{"compound": "junction between PbSnO3 and LaAlxGa1−xO3 (x = 0.5) on PbZrO3(001)", "method": "an ML model of a dielectric-dependent hybrid + SOC", "remark": "this method failed a lab check", "conduction band discontinuity ΔE_c (positive if higher in the second layer) [eV]": 1.60}
{"compound": "Si1 Sn3 Zr2", "space_group": "Pmma, No. 51", "system": "(100)-oriented surface", "method": "ML-r2SCAN meta-GGA", "Cl adsorption energy (r2SCAN) [eV]": -1.72}